Estimates, from a fitted model

# ML-estimated band-gap energy [electron-volts]; ML-estimated thermal expansion coefficient [10⁻⁶/K]
Ba$_7$Si$_4$N$_{10}$ = 2.79 11.2
Ag2GeZnS4 = 2.54 6.6
BaLaAgS$_3$ = 2.67 13.8
Li$_2$In$_2$Te$_6$Sn = 1.12 12.0
Ba3Cu3P4O16 = 2.84 10.4
SrYCuSe$_{2.4}$S$_{0.6}$ = 2.12 14.5
CuHgIO = 2.13 15.8
Ca$_3$Co$_2$CuAs$_4$O$_{16}$ = 2.88 9.7